Estimated by a model fitted to DFT

With ML-estimated HSE06 hybrid DFT, we obtain for Cr migration by the interstitial mechanism in ZnO in P63mc (wurtzite, charge +1) a migration barrier of 0.69 eV.

Calculations on N interstitial migration in 4H-SiC (-2 charge state) with estimated r2SCAN meta-GGA yield a migration barrier of 2.27 eV.

Calculations on Ni migration by the interstitial mechanism in SiGe in F-43m (ordered zinc-blende, charge 0) with surrogate r2SCAN meta-GGA yield a migration barrier of 0.47 eV.

Calculations on vanadium interstitial migration in rhombohedral YOF (+2 charge state) with estimated HSE06 hybrid DFT yield a migration barrier of 2.04 eV.